Surrogate-model predictions

At the ML-predicted r2SCAN level, migration of the Ta_{Ag}–Va_{Ag} pair in Ag shows a migration barrier of 0.75 eV.

At the estimated r2SCAN level, interstitial vanadium diffusion in rutile O2Ti (P4_2/mnm) (+3 charge state) shows a migration barrier of 1.1 eV.

At the estimated r2SCAN level, migration of the In_{Zr}–Va_{Zr} pair in rock-salt NZr (Fm-3m) shows a migration barrier of 3.86 eV.

At the estimated r2SCAN level, migration of the Se_{O}–Va_{O} pair in MgO (-2 charge state) shows a migration barrier of 5.12 eV.

At the estimated HSE06 level, P_{i} migration in AsGa (neutral) shows a migration barrier of 0.66 eV.

At the estimated r2SCAN level, Ni migration by the interstitial mechanism in C (Fd-3m) (diamond-cubic, charge +1) shows a migration barrier of 0.43 eV.

At the estimated r2SCAN level, I migration by the vacancy mechanism in Au (Fm-3m) (fcc, on Au's site, paired with a vacancy of Au) shows a migration barrier of 0.56 eV.

At the ML-estimated r2SCAN level, Mn_{i} migration in rhombohedral LiO3Ta (R3c) (neutral) shows a migration barrier of 0.93 eV.

At the ML-predicted r2SCAN level, Hf_{i} migration in SeZn (+2 charge state) shows a migration barrier of 1.26 eV.

At the estimated r2SCAN level, Br migration by the vacancy mechanism in Al2O3 (C2/m) (θ-phase, on O's site, paired with a vacancy of O, charge +1) shows a migration barrier of 4.19 eV.

According to estimated HSE06, La_{i} migration in tetragonal OSn (P4/nmm) (+3 charge state) has a migration barrier of 1.13 eV.

At the surrogate r2SCAN level, migration of the Au_{Pt}–Va_{Pt} pair in Pt shows a migration barrier of 1.43 eV.

At the estimated r2SCAN level, As_{i} migration in tetragonal O2Zr (P4_2/nmc) (+5 charge state) shows a migration barrier of 2.67 eV.

According to surrogate r2SCAN, migration of the Sb_{Si}–Va_{Si} pair in fluorite-type CoSi2 (Fm-3m) has a migration barrier of 2.05 eV.

According to surrogate r2SCAN, As_{i} migration in polar orthorhombic HfO2 (Pca2_1) (+3 charge state) has a migration barrier of 2.13 eV.

At the ML-estimated r2SCAN level, S_{i} migration in AlN (+2 charge state) shows a migration barrier of 1.69 eV.

According to estimated r2SCAN, Ru_{i} migration in zinc-blende AsB (F-43m) (+2 charge state) has a migration barrier of 2.47 eV.

At the ML-predicted r2SCAN level, Co_{i} migration in garnet Al5O12Y3 (Ia-3d) (+1 charge state) shows a migration barrier of 0.74 eV.

At the surrogate r2SCAN level, Ti migration by the vacancy mechanism in SiC (P63mc) (4H, on Si's site, paired with a vacancy of Si, charge -2) shows a migration barrier of 3.74 eV.

According to ML-estimated r2SCAN, C migration by the interstitial mechanism in GeO2 (P3121) (α-quartz, charge +4) has a migration barrier of 1.31 eV.

At the ML-predicted HSE06 level, Co migration by the interstitial mechanism in Ge (Fd-3m) (diamond-cubic, charge +2) shows a migration barrier of 0.46 eV.

At the surrogate r2SCAN level, Te migration by the vacancy mechanism in Si2N2O (Cmc21) (orthorhombic, on N's site, paired with a vacancy of N, charge +2) shows a migration barrier of 4.38 eV.

According to ML-r2SCAN, migration of the Lu_{Si}–Va_{Si} pair in Si (-1 charge state) has a migration barrier of 2.52 eV.

According to estimated r2SCAN, migration of the O_{As}–Va_{As} pair in AlAs (-2 charge state) has a migration barrier of 2.82 eV.

At the ML-r2SCAN level, Zr migration by the interstitial mechanism in GaP (F-43m) (zinc-blende, charge +4) shows a migration barrier of 2.24 eV.

At the ML-estimated r2SCAN level, migration of the P_{N}–Va_{N} pair in GaN (+3 charge state) shows a migration barrier of 3.13 eV.

According to ML-predicted r2SCAN, migration of the Lu_{Zn}–Va_{Zn} pair in zinc-blende SZn (F-43m) (-1 charge state) has a migration barrier of 1.59 eV.

At the ML-r2SCAN level, Co_{i} migration in rhombohedral AlLaO3 (R-3c) (+3 charge state) shows a migration barrier of 2.6 eV.

According to ML-r2SCAN, Pd_{i} migration in bixbyite O3Sc2 (Ia-3) (neutral) has a migration barrier of 0.87 eV.

According to estimated r2SCAN, migration of the Se_{C}–Va_{C} pair in rock-salt CTa (Fm-3m) has a migration barrier of 4.18 eV.

At the estimated HSE06 level, migration of the Cl_{N}–Va_{N} pair in zinc-blende BN (F-43m) (-1 charge state) shows a migration barrier of 7.34 eV.

According to estimated r2SCAN, Ta_{i} migration in CdTe (+1 charge state) has a migration barrier of 1.06 eV.